Throughout this document, values are a machine-learned model's estimates of what the named functional would produce, not calculations or measurements. Some random noise has been added.

We report the ML-estimated HSE06 hybrid DFT binding energy (energy cost of separating the pair) for neutral defects for an interstitial vanadium atom complexed with phosphorus incorporated on the germanium sublattice in zinc-blende SiGe (long-range-ordered alloy) as about 0.97 eV.
For Ba on Hf's site next to interstitial Nb in HfO2 (Pca21), ML-estimated HSE06 hybrid DFT gives the E$_{bind}$ (positive means attraction) for neutral pair from neutral constituents as 5.9 eV.
Result for the Cu(111)/MoO2(-101) (tugarinovite type) interface with F at an areal density of 12.3 nm^-2 (remark: this method has passed no lab check, and failed one on pairs that react), ML-estimated r2SCAN+rVV10 level, relaxed interfacial work of separation: about 2.0 J/m^2.
For Hf on Si's site next to Sb on Ge's site in zinc-blende SiGe (F-43m, an ordered alloy), the binding energy (positive if they attract) (between neutral defects) at the ML-estimated HSE06 hybrid DFT level of theory is about 1.0 eV.
For the binding energy of the complex for neutral defects (energy cost of separating the pair) of a Zr–Ta defect pair (Zr_Ge–Ta_i) in diamond-cubic Ge (#227), ML-estimated HSE06 hybrid DFT yields about 1.8 eV.
Checked the ML-estimated r2SCAN meta-GGA relaxed interfacial work of separation for the Pb(111)/Al-terminated Ti2AlC(0001) (211 MAX type) interface with 6.9e14 atoms/cm² of C (remark: not checked against measurements) and got 0.20 J/m^2.
The ML-estimated r2SCAN meta-GGA data give the interfacial segregation energy for the N-on-Si substitution at the buried interface of CuS2-covered Si(110) (remark: an idealized interface) as -1.2 eV.
